Surrogate-model predictions

According to surrogate HSE06, a pair made of a niobium substitutional on hafnium and potassium at an interstitial site in ferroelectric orthorhombic HfO2 has an Eb (positive = bound) for Nb_Hf^{•} + K_i^{•} -> (Nb_Hf-K_i)^{••} of 0.12 eV.